Machine-learning estimates, not calculations

Formula & Method & Remark & Work of separation [J/m²] \\
\hline
P-3m1 Ta2C(01-11) on Fm-3m ThP(100) & ML-estimated r2SCAN+rVV10 & - & 2.19 \\
Ta$_2$Te$_3$(20$\bar{1}$) on a CaSb$_2$O$_6$(10$\bar{1}$1) substrate & ML-estimated r2SCAN+rVV10 & this method failed a lab check: work of separation & 0.32 \\
GeAsSe(001) on a MgSiN$_2$(010) substrate & ML-estimated r2SCAN+rVV10 & - & 0.52 \\
SrNbO$_3$(010) on a Dy(10$\bar{1}$0) substrate & ML-estimated r2SCAN+rVV10 & - & 2.7 \\
BaNbO$_3$(100) on an IrSi(011) substrate & ML-estimated r2SCAN+rVV10 & - & 2.16 \\
Cmc21 MoP2(010) on R-3c Al2O3(01-12) & ML-estimated r2SCAN+rVV10 & this method failed a lab check: work of separation & 0.67 \\
Fm-3m Ac(110) on I4/mmm Ba2SnO4(001) & ML-estimated r2SCAN+rVV10 & this method failed a lab check: work of separation & 1.01 \\
PbF$_2$(111) on a rhombohedral Al$_2$O$_3$(0001) substrate & ML-estimated r2SCAN+rVV10 & - & 1.5 \\
Al(111) on an YSF(0001) substrate & ML-estimated r2SCAN+rVV10 & this method failed a lab check: work of separation & 0.64 \\
Ag(111) on a NbSb$_2$(20$\bar{1}$) substrate & ML-estimated r2SCAN+rVV10 & - & 1.61 \\
Sr$_3$P$_2$O$_8$(01$\bar{1}$2) on a tetragonal HfO$_2$(100) substrate & ML-estimated r2SCAN+rVV10 & - & 1.8 \\
Nb$_3$Se$_4$(11$\bar{2}$0) on a TbZn(100) substrate & ML-estimated r2SCAN+rVV10 & - & 2.26 \\
cubic ZrO$_2$(110) on an YN(100) substrate & ML-estimated r2SCAN+rVV10 & - & 2.03 \\
CoAl(100) on a PdSi(011) substrate & ML-estimated r2SCAN+rVV10 & - & 4.57 \\
Zr$_2$Se(010) on a Ge$_2$Sb$_2$Te$_5$(0001) substrate & ML-estimated r2SCAN+rVV10 & this method failed a lab check: work of separation & 1.9 \\
Ru$_7$B$_3$(0001) on a hexagonal La(0001) substrate & ML-estimated r2SCAN+rVV10 & - & 4.32 \\
Pm-3m TiRe(110) on Fm-3m Co(110) & ML-estimated r2SCAN+rVV10 & - & 5.11 \\
TiAl(110) on an In(101) substrate & ML-estimated r2SCAN+rVV10 & - & 2.02 \\
Fm-3m Al(110)/P4/mmm K2PtCl4(001) interface & ML-estimated r2SCAN+rVV10 & this method failed a lab check: work of separation & 0.17 \\
SmRh(100) on a LaTaO$_4$(011) substrate & ML-estimated r2SCAN+rVV10 & this method failed a lab check: work of separation & 1.61 \\
Ta$_2$B(101) on a Hf(10$\bar{1}$1) substrate & ML-estimated r2SCAN+rVV10 & - & 4.34 \\
Cu(100) on a HfRu(100) substrate & ML-estimated r2SCAN+rVV10 & - & 3.64 \\
Li$_3$PO$_4$(010) (lithiophosphate type) covered by Nb(110) & ML-estimated r2SCAN+rVV10 & this method failed a lab check: a work of adhesion's change between two substrates & 0.74 \\
RuO$_2$(100) on a BaNb$_4$O$_6$(001) substrate & ML-estimated r2SCAN+rVV10 & - & 2.12 \\